Surrogate-model predictions

We ran surrogate HSE06 hybrid DFT on nitrogen at an interstitial site neighboring an arsenic substitutional on hafnium in m-hafnium(IV) oxide and found that its binding energy (energy released on pairing) for Fermi energy at the conduction band edge is -1.03 eV.